Surrogate-model predictions

Crystal	Method	Remark	Work of separation per unit area [J/m²]
Pnma SnS(100) on Amm2 BaTiO3(010)	surrogate r2SCAN+rVV10	-	0.49
NiGe(011) [Pnma]/TaN(101̄0) [P6̄2m]	surrogate r2SCAN+rVV10	-	3.24
CrSi₂(101̄0) [P6₂22]/BaS(100) [Fm3̄m]	surrogate r2SCAN+rVV10	-	1.04
NiSb(101̄0) [P6₃/mmc]/ZnSiN₂(010) [Pna2₁]	surrogate r2SCAN+rVV10	this method failed a lab check: work of separation	0.75
Ru(101̄1) [P6₃/mmc]/RuGe(110) [P2₁3]	surrogate r2SCAN+rVV10	this method failed a lab check: work of separation	4.13
Nb₃Sn(100) [Pm3̄n]/LaBO₃(100) [Pnma]	surrogate r2SCAN+rVV10	this method failed a lab check: work of separation	1.5
R-3m Bi3Se4(0001) on R-3m Ca2AsI(0001)	surrogate r2SCAN+rVV10	this method failed a lab check: work of separation	0.17
Ru₅Si₃(010) [Pbam]/Co₂FeGa(111) [Fm3̄m]	surrogate r2SCAN+rVV10	-	4.78
Fe₄N(100) [Pm3̄m]/Nb(110) [Im3̄m]	surrogate r2SCAN+rVV10	-	4.65
CoB(001) [Pnma]/Ni₃Se₂(011̄2) [R32]	surrogate r2SCAN+rVV10	-	2.66
Mo₃Si(110) [Pm3̄n]/PtS(101) [P4₂/mmc]	surrogate r2SCAN+rVV10	this method failed a lab check: work of separation	3.03
Ti(0001) [P6₃/mmc]/Ir(110) [Fm3̄m]	surrogate r2SCAN+rVV10	-	6.82
P63/mmc VP(10-10) on Pm-3m SmRh(100)	surrogate r2SCAN+rVV10	-	3.62
TiC(100) [Fm3̄m]/CsICl₂(112̄0) [R3̄m]	surrogate r2SCAN+rVV10	this method failed a lab check: work of separation	0.23
TiNiSn(100) [F4̄3m]/SrZrO₃(010) [Pnma]	surrogate r2SCAN+rVV10	-	1.57
YI₃(0001) [R3̄]/BN(0001) [P6₃/mmc]	surrogate r2SCAN+rVV10	-	0.24